formula, method, unrelaxed work of separation W_sep [J m-2]
molybdenum(110) contact to ML MoSi2N4, ML-r²SCAN+rVV10, 0.87
monolayer PtSe2 on ZrN(100), ML-r²SCAN+rVV10, 1.64
ruthenium(0001) contact to ML hafnium disulfide, ML-r²SCAN+rVV10, 1.62
monolayer ZrS2 on RhTe2, ML-r²SCAN+rVV10, 0.28
monolayer BiOBr on Hf(0001), ML-r²SCAN+rVV10, 1.02
copper(110) contact to ML antimonene, ML-r²SCAN+rVV10, 1.31
titanium carbide (100) contact to ML bismuth oxybromide, ML-r²SCAN+rVV10, 0.33
monolayer WSi2N4 on Hf(10-10), ML-r²SCAN+rVV10, 0.65
nickel monoaluminide (110) contact to ML molybdenum ditelluride, ML-r²SCAN+rVV10, 0.78
silver(100) contact to ML bismuth oxyiodide, ML-r²SCAN+rVV10, 0.50
chromium(110) contact to ML titanium trisulfide, ML-r²SCAN+rVV10, 5.47
lead(100) contact to ML arsenene, ML-r²SCAN+rVV10, 0.35
cobalt(0001) contact to ML bismuth selenide, ML-r²SCAN+rVV10, 1.94
monolayer GaSe on TiN(100), ML-r²SCAN+rVV10, 0.59
yttrium(0001) contact to ML MoSSe (S side down), ML-r²SCAN+rVV10, 2.52
molybdenum(110) contact to ML molybdenum diselenide, ML-r²SCAN+rVV10, 1.56
niobium nitride (100) contact to ML palladium diselenide, ML-r²SCAN+rVV10, 2.61
monolayer WSi2N4 on Mo(100), ML-r²SCAN+rVV10, 1.01
zirconium ditelluride contact to ML germanium monosulfide, ML-r²SCAN+rVV10, 0.28
graphite contact to ML germanium monosulfide, ML-r²SCAN+rVV10, 0.33
Td-MoTe2 contact to ML MoSi2N4, ML-r²SCAN+rVV10, 0.27
dicalcium nitride contact to ML MoSSe (S side down), ML-r²SCAN+rVV10, 1.81
zirconium carbide (100) contact to ML molybdenum diselenide, ML-r²SCAN+rVV10, 0.56
CuZn(110) contact to ML tungsten disulfide, ML-r²SCAN+rVV10, 0.53
platinum(110) contact to ML antimonene, ML-r²SCAN+rVV10, 3.27
monolayer SnS2 on CuZn(110), ML-r²SCAN+rVV10, 4.73
gallium(010) contact to ML MoSi2N4, ML-r²SCAN+rVV10, 0.25
bismuth(01-12) contact to ML tin diselenide, ML-r²SCAN+rVV10, 0.41
monolayer MoS2 on Cd(10-10), ML-r²SCAN+rVV10, 0.44
monolayer SnSe2 on In(001), ML-r²SCAN+rVV10, 1.26
monolayer MoS2 on Cu(100), ML-r²SCAN+rVV10, 1.12
monolayer α-In2Se3 (octahedral In down) on Ti(10-11), ML-r²SCAN+rVV10, 6.54